Crystal; Symmetry; Case; Method; Remark; Result
ZnSc2F8; C2/m, #12; -; ML-r2SCAN; -; elastic anisotropy index Aᵁ 3.1
GdTaSe3S; I4_1/amd, #141; -; ML-r2SCAN+rVV10; -; electron DOS effective mass 0.66 m_e
ferric arsenate; Cmcm, #63; (111) slab; ML-r2SCAN+U; -; occupied surface-state energy relative to the VBM 0.513 eV
Ca2TcAg7; P-4m2, #115; -; ML-r2SCAN; -; C_abs/V of a small sphere in water (700–1350 nm) 4.62 μm²/μm³
MnNb2Te6; C2/m, #12; -; ML-r2SCAN+rVV10; -; αs (opaque sample) 57.2 %
Hf3GeO8; P1, #1; H interstitial (H_{i}); ML-r2SCAN, against HSE06's band edges; -; trap depth of the deepest defect level, relative to the nearest band edge 1.77 eV
Gd2Cu4GePb3O13; I-42m, #121; -; ML-r2SCAN; -; effective longitudinal optical phonon frequency 39.7 meV
Pd3B on SiGe (001); -; -; ML-r2SCAN with HSE06 band edges; this method failed a lab check; p-type Schottky barrier height 0.29 eV